Neither calculated nor measured, every value below is a machine-learned model's estimate of what the named method would find. Some random noise has been added.

If ML-estimated r2SCAN is used for the interface between CoAl(110) and tungsten carbide-structured TaN(101̄0) containing Si at an areal density of 4.0 nm^-2 (remark: not checked against measurements), the resulting relaxed separation work is 0.8 J/m2.
Checked the ML-estimated r2SCAN+rVV10 relaxed work of adhesion for HfC(001) covered first with Ti at an areal density of 8.2 nm^-2 and then with W(110) (remark: this method has passed no lab check, and failed one on pairs that react) and got 3.12 J/m2.
In the case of an interface holding an amount of Zr equivalent to 0.90 ML between Pt(001) and rutile-structured TiO₂(100) (remark: not checked against measurements), the relaxed separation work from ML-estimated r2SCAN is about 1.5 J/m2.
Method: ML-estimated r2SCAN+rVV10; property: relaxed separation work; structure: an overlayer of Pd(111) on Si₂N₂O(110) with 3.0 B atoms per square nanometre at the buried interface (remark: this method failed its lab check); value: 2.4 J/m2.
For an overlayer of Cu(001) on Si₂N₂O(010) with O at 0.39 monolayer coverage at the buried interface (remark: not checked against measurements), the relaxed separation work (lower of the values for leaving the impurity on the film or on the substrate) expected from ML-estimated r2SCAN is 2.0 J/m2.
The work of adhesion (energy per area to part the interface into relaxed surfaces, leaving the impurity where the energy is lower) for the Ag(111)/Ti-terminated Ti₅Si₃(0001) interface after the addition of 8.4 atoms of Cl per square nanometre (remark: this method has passed no lab check, and failed one on pairs that react), according to ML-estimated r2SCAN+rVV10, is 0.3 J/m2.
The relaxed separation energy per unit area that ML-estimated r2SCAN assigns to the Mg(0001)/Hf-terminated SrHfO₃(101) junction incorporating 6.8 N atoms per square nanometre (remark: not checked against measurements) is 1.5 J/m2.
The ML-estimated r2SCAN+rVV10 data give the separation energy per unit area (after relaxation, impurity kept on the side that minimizes the energy) for the interface between Co(0001) and baddeleyite-structured ZrO₂(001) containing 2.5 B atoms per square nanometre (remark: this method failed a lab check: a work of adhesion's change between two substrates) as 1.7 J/m2.
